ML estimates for possibly hypothetical materials (not calculations).

Formula & Symmetry & Functional & Remark & Result \\
\hline
LiCo6Ge6 (21-30) surface & #191 & ML-RPBE & - & E_ads(H) from RPBE -0.51 eV \\
C13H11ClN2OBi & #2 & ML-r2SCAN+rVV10 & - & electron effective mass 5.1 m_e \\
monolayer SnO contacted by Zn(0001) & - & ML-r2SCAN+rVV10 & - & unrelaxed work of adhesion 0.40 J/m² \\
Tm3Pd3Ga8 (011) surface & #71 & ML-DFT (r2SCAN) & - & γ_surf 1.29 J/m² \\
Pd(001)/HfO2(210) (polar orthorhombic hafnia structure) & - & ML-r2SCAN+rVV10 & this method failed a lab check & ideal work of separation (W_sep) 1.52 J/m² \\
YZn3 on InAlP2(001) & - & ML-r2SCAN with HSE06 band edges & this method failed a lab check & n-type Schottky barrier 0.80 eV \\
V12PdSi3 & Pmmm & ML-DFT (r2SCAN) & - & elastic shear modulus 97 GPa \\
Ce2RhHgGe4 & #38 & ML-DFT (r2SCAN) & - & estimated band gap 0.00 eV \\
C8H14Cl4KN4S2 & #2 & ML-r2SCAN+rVV10 & - & effective mass of holes 10.9 m_e \\
Cs2BaTm3O4F5 & P-1 & ML-r2SCAN+rVV10 & - & effective mass of holes 3.6 m_e \\
SrVSeO6 & #163 & ML-DFT (r2SCAN) & - & electron effective mass 8.2 m_e \\
CaMn2VO4 & #15 & ML-r2SCAN+U & - & elastic shear modulus 73 GPa \\
GaSn2PSe4 & #121 & ML-DFT (r2SCAN) & - & incompressibility 25.8 GPa \\
Ag7Ge4Te89 glass (at.%) & - & ML-r2SCAN+rVV10 & a learned potential made the glass & per-atom formation energy 0.11 eV atom⁻¹ \\
lithium zinc orthogermanate (Li2ZnGeO4) & #31 & ML-DD-RSH-CAM with spin-orbit coupling & - & estimated band gap 7.26 eV \\
S3ReO8 (01-11) surface & #164 & ML-DFT (r2SCAN) & - & γ_surf 0.17 J/m² \\